Neural-network predictions for materials that may not exist (not simulated directly):

amorphous Ge₃₆Sb₂₄Te₄₀ (at.%) | an ML model of a learned potential | density: 5.64 g/cm³
BaPdS₂(110)/tantalum oxynitride (100) heterostructure | ML-r2SCAN+rVV10 with HSE06 band edges | valence offset (film less substrate): 2.22 eV